Surrogate-model predictions

formula & functional & work of separation (WoS) [J m⁻²] \\
\hline
InBi(001) grown on Pt(100) & surrogate r2SCAN+rVV10 & 3.04 \\
TaC(100) grown on HfB$_{12}$(100) & surrogate r2SCAN+rVV10 & 3.19 \\
Fm-3m TiN(100) on Fm-3m La(110) & surrogate r2SCAN+rVV10 & 1.74 \\
Pnma TiB(101) on P63/mmc Os(10-11) & surrogate r2SCAN+rVV10 & 5.57 \\